Values estimated by a neural network for materials that may not exist (not first-principles results)

We ran ML-r²SCAN+rVV10 on CsPbRbS3 [P-1, triclinic] (temperature: 300) and found that its direction-averaged phonon thermal conductivity of the isotopically pure crystal at 300 K from the Boltzmann transport equation with r2SCAN is 0.4 W/mK.
We ran ML-r²SCAN+rVV10 with HSE06 band edges on Sn vacancy in CdSnAs2 [I-42d] (in the growth that favours it most) (remark: further charges may be stable) and found that its defect formation energy at mid-gap is 1.6 eV.
When Immm V3B4(001) on F-43m ZnS(110), fit 2 is calculated with ML-r²SCAN+rVV10 with HSE06 band edges (remark: this method failed a lab check), the barrier height ΦBn is 1.2 eV.
We ran ML-r²SCAN+rVV10 on orthorhombic LaRh (001) on top of orthorhombic BaZnF4 (010) (remark: this method failed a lab check) and found that its work of separation is 0.8 J/m2.